Calculated results with some random noise added

4H-SiC, C–vacancy defect pair (C_Si–V_Si) by approximate HSE06 (remark: C_Si–v_Si can rearrange into a lower defect; v_Si can rearrange into a lower defect) → binding energy (positive if they attract) (C_Si(0) + v_Si(0) → C_Si–v_Si(0)) 0.11 eV
c-Si, Bi–Bi defect pair (Bi_Si–Bi_Si) by approximate HSE06 → binding energy (positive if they attract) (between neutral defects) 0.31 eV